Calculated results with some random noise added

monoclinic HfO2 (P21/c, monoclinic), Sn-Al pair (SnHf–AlHf) | approximate HSE06 | pair binding energy for EF at midgap (positive = bound) 0.01 eV